Estimates, from a fitted model

ML-estimated Vickers hardness [GPa]:
Bi<sub>1.37</sub>P<sub>0.55</sub>Pt<sub>0.8</sub>Ir<sub>0.2</sub> = 5.3
Na9TbTe6 = 0.93
HfLu2 = 1.32
La<sub>0.2</sub>Er<sub>0.8</sub>AgGe = 3.85
YFeSn<sub>4</sub> (Pbam, No. 55) = 3.52
Hf0.57Sc0.43 = 2.14
Mg<sub>2</sub>SiIr<sub>2</sub>Pt<sub>4</sub> = 6.4
C<sub>0.1</sub>Te<sub>1.8</sub>Ni<sub>0.9</sub> = 2.29
FeS1.96Se0.04 = 9.2
Co<sub>2.94</sub>Au<sub>0.06</sub>Pb = 3.34
MgPrCuS<sub>3</sub> = 3.18
TlInF<sub>4</sub> = 1.37
P63/mmc AlTi4Pb3 = 3.53
Hf<sub>0.31</sub>Ta<sub>0.69</sub>C<sub>0.94</sub> = 20.6
Ti<sub>0.79</sub>W<sub>0.21</sub>C = 33.5
BaCoSi = 4.31
BaMg(SiO3)2 = 7.1
Te<sub>2</sub>Cu<sub>3</sub> = 1.18
Ga<sub>4</sub>InS<sub>3</sub> = 2.21
CrCoNi0.95Cu0.05 = 2.14
RhPO<sub>4</sub> = 12.2
VAg<sub>4</sub> = 1.74
LaIr<sub>3</sub>B (Pm-3m, No. 221) = 6.4
Ti0.1V0.9N = 15.3
Cr7Ga3 = 5.3
ScRh<sub>3</sub>B<sub>0.7</sub>C<sub>0.3</sub> = 8.9
DyGa<sub>12</sub> = 3.35
Ni<sub>7</sub>B<sub>3</sub> = 12.7
TiS<sub>6</sub> = 1.73
ZrNb<sub>4</sub>C<sub>5</sub> = 24.1
CuFe<sub>0.95</sub>Hg<sub>0.05</sub>S<sub>2</sub> (I-42d, No. 122) = 1.86
chalcopyrite BeGeP<sub>2</sub> = 12.0